Estimated by a model fitted to DFT

strontium(001)/ruthenium dioxide (110) interface by ML-estimated r2SCAN+rVV10 (remark: this method has passed no lab check, and failed one on pairs that react) → work of separation 3.2 J/m²
fcc aluminum(100)/perovskite Ti3AlC(111) stack by ML-estimated r2SCAN+rVV10 → work of separation 3.3 J/m²
η′-Cu6Sn5(100)/tetragonal titanium aluminide (101) stack by ML-estimated r2SCAN+rVV10 → work of separation 2.5 J/m²
perovskite neodymium scandate (101)/rock-salt lithium fluoride (100) stack by ML-estimated r2SCAN+rVV10 → work of separation 1 J/m²
B2 HoRh(100)/cubic lead sulfide (100) stack by ML-estimated r2SCAN+rVV10 (remark: this method failed a lab check: work of separation) → work of separation 2.3 J/m²
P4mm PbTiO3(100) on C2/m BiSe2(100) by ML-estimated r2SCAN+rVV10 → work of separation 0.8 J/m²
hexagonal lead iodide (0001) [4H polytype]/hexagonal potassium bismuthide (0001) stack by ML-estimated r2SCAN+rVV10 → work of separation 0.2 J/m²
cementite-type Cr3C(001)/rhombohedral RbErO2(10-14) stack by ML-estimated r2SCAN+rVV10 (remark: this method failed a lab check: work of separation) → work of separation 1.4 J/m²
cubic PtAl(100)/tetragonal iron palladium (001) stack by ML-estimated r2SCAN+rVV10 → work of separation 3.7 J/m²
cubic thorium mononitride (100)/orthorhombic platinum monogermanide (001) stack by ML-estimated r2SCAN+rVV10 → work of separation 2.3 J/m²
monoclinic aluminum niobate (001)/orthorhombic strontium metavanadate (100) stack by ML-estimated r2SCAN+rVV10 → work of separation 0.5 J/m²
C2/c Ta6S(001) on Cmcm FeAl6(001) by ML-estimated r2SCAN+rVV10 → work of separation 4.3 J/m²
P63/mmc Zn(0001) on P-31c Ti3O(10-11) by ML-estimated r2SCAN+rVV10 → work of separation 3.1 J/m²
hexagonal nickel arsenide (10-11)/orthorhombic Y4C5(100) stack by ML-estimated r2SCAN+rVV10 → work of separation 2.1 J/m²
hexagonal dihafnium sulfide (0001)/orthorhombic barium zinc fluoride (010) stack by ML-estimated r2SCAN+rVV10 (remark: this method failed a lab check: work of separation) → work of separation 1 J/m²
hexagonal Nb5N6(10-10)/cubic Cu3Au(100) stack by ML-estimated r2SCAN+rVV10 → work of separation 3.5 J/m²
bcc niobium(110)/tetragonal lead titanate (100) stack by ML-estimated r2SCAN+rVV10 (remark: this method failed a lab check: work of separation) → work of separation 2.5 J/m²
tetragonal Mn2Au(001)/orthorhombic Rb2PtS2(001) stack by ML-estimated r2SCAN+rVV10 (remark: this method failed a lab check: work of separation) → work of separation 0.4 J/m²
cubic LaPt2(110)/cubic argon(111) stack by ML-estimated r2SCAN+rVV10 (remark: this method failed a lab check: work of separation) → work of separation 0.2 J/m²
Cmcm CaTi2O4(021) on I41md TaP(101) by ML-estimated r2SCAN+rVV10 → work of separation 2.8 J/m²
Pm-3m VTc(111) on Fm-3m Pd(111) by ML-estimated r2SCAN+rVV10 → work of separation 4.8 J/m²
Pm-3m ScAl3(100) on P-4m2 InGaP2(001) [zincblende (100)] by ML-estimated r2SCAN+rVV10 (remark: this method failed a lab check: work of separation) → work of separation 1.7 J/m²
Im-3m W(111) on I41/amd YSi2(101) by ML-estimated r2SCAN+rVV10 → work of separation 4.4 J/m²
α-MoGe2(101)/cubic lanthanum nitride (100) stack by ML-estimated r2SCAN+rVV10 (remark: this method failed a lab check: work of separation) → work of separation 1.7 J/m²
Pm-3n V3Ge(110) on P42/mnm Bi2MgO6(110) by ML-estimated r2SCAN+rVV10 (remark: this method failed a lab check: work of separation) → work of separation 7.2 J/m²
Fm-3m Pd(100) on P4132 Ta3Al2C(100) by ML-estimated r2SCAN+rVV10 → work of separation 4.9 J/m²
cubic zirconium oxysulfide (100)/cubic gallium arsenide (100) stack by ML-estimated r2SCAN+rVV10 → work of separation 2.2 J/m²
fcc aluminum(110)/anti-PbCl2-type cesium sulfide (100) stack by ML-estimated r2SCAN+rVV10 (remark: this method failed a lab check: work of separation) → work of separation 0.3 J/m²
zinc(0001)/hafnium silicate (101) interface by ML-estimated r2SCAN+rVV10 (remark: this method failed a lab check: a work of adhesion's change between two substrates) → work of separation 0.9 J/m²
orthorhombic titanium monosilicide (210)/cubic Mo3Ge(100) stack by ML-estimated r2SCAN+rVV10 → work of separation 4.1 J/m²
F-43m TiPtSn(110) on Pnma LaCrO3(100) by ML-estimated r2SCAN+rVV10 → work of separation 2.3 J/m²
tetragonal titanium aluminide (110)/rhombohedral RbHoSe2(10-11) stack by ML-estimated r2SCAN+rVV10 (remark: this method failed a lab check: work of separation) → work of separation 0.9 J/m²